Estimated by a model fitted to DFT

Task: estimate the estimated r²SCAN+rVV10 result for P21212 Pd7Se4(010) on Cmc21 Rb2Se3(110) (remark: this method failed a lab check: work of separation).
Answer: ideal work of separation 0.78 J m-2